ML-r²SCAN predicts that ZrTiV3Tc4 (Amm2, #38) has a formation energy from the elements of -0.37 eV atom⁻¹. ML-r²SCAN gives Ba12OAg6 (Im-3, #204) a formation energy from the elements of -0.39 eV atom⁻¹. ML-r²SCAN predicts that SrCaIn2Fe (P4/mmm) has a formation energy from the elements of -0.17 eV atom⁻¹. ML-r²SCAN predicts that Rb3MgRh3Sn3F14 (P1, #1) has a formation energy from the elements of -2.43 eV atom⁻¹. ML-r²SCAN gives DyZr2C3 (P-3m1, #164) a formation energy from the elements of -0.71 eV atom⁻¹. ML-r²SCAN+rVV10 gives K2Sr3NpS6 (C2/m, #12) a formation energy from the elements of -2.12 eV atom⁻¹. ML-r²SCAN+rVV10 gives Sc17Al7InO4 (P1, #1) a formation energy from the elements of -1.19 eV atom⁻¹. ML-r²SCAN predicts that Ta3Nb7Fe3 (P3m1, #156) has a formation energy from the elements of 0.03 eV atom⁻¹. ML-r²SCAN predicts that Nb3Rh2IrGa3 (F-43m, #216) has a formation energy from the elements of -0.58 eV atom⁻¹. ML-r²SCAN+rVV10 gives ordered Sn0.25Ge0.75S2 (C2/c, #15) a formation energy from the elements of -0.38 eV atom⁻¹. ML-r²SCAN predicts that Zn2GaTcNiPt8 (P21/m, #11) has a formation energy from the elements of -0.38 eV atom⁻¹. ML-HSE predicts that ScGaO3 (P63/mmc, #194) has a formation energy from the elements of -2.80 eV atom⁻¹.